Learned estimates of DFT results.

With ML-RPBE, we obtain for the (11-22) face of RhLaS (No. 187) a RPBE adsorption energy of N of -0.27 eV.